Estimates, from a fitted model

Columns: ML-estimated room-temperature thermal conductivity [W/mK]; ML-estimated energy of formation [eV atom⁻¹]; ML-estimated Debye temperature [kelvin]
Lu0.95Bi0.05F3 (lutetium bismuth fluoride), 2.43 -4.23 340
KLuTe2O8, 3.05 -1.92 330
In0.4B0.6N, 14.6 -0.58 650
GeWO4, 6.5 -1.97 510
NiAg0.6Bi2Au5.4 intermetallic, 18.9 0.02 150
Tm2P7Pd12, 8.5 -0.77 250
MgSe2O7, 3.72 -1.27 360
IrGe3 (iridium germanide), 9.0 -0.11 290